However they are worded, all statements below give machine-learned estimates of the named method's results, not calculations or measurements. Some random noise has been added.

Checked the surrogate DFT-HSE06 E_bind (> 0 is attractive) for neutral pair from neutral constituents for the (V_{O}–Si_{Sn}) defect complex in rutile SnO₂ (P4₂/mnm, #136) and got 0.7 eV.
Our surrogate DFT-HSE06 estimate of the association energy for neutral pair from neutral constituents (energy released on pairing) for the Cu–Cr complex (Cu_Ge–Cr_i) in Ge is 1.85 eV.
The surrogate DFT-HSE06 value of the capture energy (drop in energy on adding one neutral interstitial to the neutral cluster) for the complex formed when the Zn_i defect joins a vacant site bordered by four Te in substitutional positions in α-Ge is 0.99 eV.
Entry for the Bi(0001)/tetragonal zirconia-structured ZrO2(101) stack with Mg at 9.5 atoms per nm² between the layers (remark: this method failed a lab check: a work of adhesion's change between two substrates): surrogate r2SCAN+rVV10 interfacial work of separation (both surfaces relaxed, impurity retained by the one that binds it more strongly) = about 0.8 J/m².
What does surrogate DFT-r2SCAN give for the segregation energy (best interface site versus semiconductor bulk, negative values favour pile-up) of the Zr_i defect at the interface of Si(111) with an overlayer of Pb (fcc) (remark: an idealized interface)? -1.8 eV.
Property: separation energy per unit area (after relaxation, impurity kept on the side that minimizes the energy); system: NiAl(110) bonded to MgF2(110) with Ti at a coverage of 0.29 ML in between (remark: this method failed a lab check: a work of adhesion's change between two substrates); surrogate r2SCAN+rVV10 value: 0.98 J/m².
Our surrogate DFT-r2SCAN estimate of the interface segregation energy for the ScGe/SiGe(100) interface with Nb at an interstitial site (remark: an idealized interface) is -1.7 eV.
In surrogate DFT-HSE06, the E_bind (positive means attraction) for neutral pair from neutral constituents associated with a ruthenium–gallium defect pair (Ru_i–Ga_Si) in 4H-SiC (P6_3mc) is 3.12 eV.
The short answer is that the surrogate DFT-r2SCAN interfacial dopant segregation energy for an interstitial B atom at the junction of Fe3Si (D03) and Si(111) (remark: an idealized interface) is -3.51 eV.
Surrogate DFT-HSE06 predicts the pair binding energy (neutral defects, > 0 is attractive) for S on Ge's site next to vanadium on Si's site in zinc-blende SiGe (F-43m, an ordered alloy) to be 1.9 eV.
The surrogate DFT-r2SCAN data give the interface segregation energy (referenced to the dopant inside the semiconductor, negative if the best interface site attracts it) for interstitial F at the Si(111) face beneath a layer of RhGa (remark: an idealized interface) as -1.3 eV.
If you need the binding energy of the complex (neutral defects, energy released on pairing) for a complex of an Al interstitial and a substitutional B impurity at the Ga site (Al_i–B_Ga) in beta-gallium(III) oxide, surrogate DFT-HSE06 gives 1.7 eV.
In the surrogate DFT-r2SCAN description of an extra Zr atom between lattice sites at the interface between Ni2Ge and Ge(110) (remark: an idealized interface), the bulk-to-interface transfer energy (dopant energy at the best interface site minus that in the semiconductor) is -2.7 eV.
Result for S_i–Nb_i in 3C-SiC, surrogate DFT-HSE06 level, Eb for neutral defects (energy released on pairing): 3.0 eV.
The table lists the surrogate DFT-HSE06 binding energy (neutral defects, isolated defects minus complex) for Te on S's site next to interstitial W in zinc-blende ZnS (F-43m) as about 0.6 eV.
For zinc in an interstitial position paired with indium-site vanadium in CuAu-type GaInAs₂ (an ordered alloy), surrogate DFT-HSE06 gives the binding energy of the complex for neutral defects (> 0 is attractive) as 0.77 eV.
Surrogate DFT-HSE06 puts the binding energy (positive if they attract) (between neutral defects) for rhenium replacing hafnium adjacent to a titanium interstitial defect (Re_Hf–Ti_i) in hafnium dioxide (Pca2_1, orthorhombic) at 6.0 eV.
